We used a machine-learned model to estimate what the named method would give for every value below; these are not calculations or measurements. Some random noise has been added.

Our surrogate r2SCAN+rVV10 estimate of the separation energy per unit area (after relaxation, impurity kept on the side that minimizes the energy) for the interface between RuAl(110) and LaAlO3(10-14) (rhombohedral perovskite structure) containing C at a dose of 1.2e15 cm^-2 (remark: this method failed a lab check: a work of adhesion's change between two substrates) is 0.9 J/m².
For an interstitial O atom at the boundary between Ge(001) and a film of Au (fcc) (remark: an idealized interface), the bulk-to-interface segregation energy at the surrogate r2SCAN level of theory is 0.06 eV.
The surrogate HSE06 neutral complex binding energy for the Na interstitial in the first coordination shell of a single In atom replacing Ge in SiGe (F-43m) is 1.57 eV.
[surrogate HSE06] The cluster binding energy (isolated neutral vacancy and dopants minus the neutral cluster) for the vacancy-centred Sn2Ga2V cluster in germanium is 2.6 eV.
The value we adopt for the surrogate r2SCAN bulk-to-interface transfer energy (dopant energy at the best interface site minus that in the semiconductor) of Nb3Rh (relaxed from COD 1538197) on Si(110) with B substituting for Si at the interface (remark: an idealized interface) is about -1.3 eV.
Note on Mn on the La sublattice paired with substitutional N on the O site at nearest-neighbour distance in hexagonal La2O3: neutral complex binding energy with surrogate HSE06 is 1.4 eV.
For the work of separation after relaxation for an interface holding 11.7 atoms of Mg per square nanometre between Rh(001) and SiO2(0001) (quartz structure) (remark: not checked against measurements), the surrogate r2SCAN value is about 0.3 J/m².
Within surrogate HSE06, the pairing energy (isolated neutral defects minus neutral pair, positive if bound) for a complex of a single S atom replacing O and the Li_Ti substitutional defect at nearest-neighbour separation in rutile TiO2 comes to 1.4 eV.
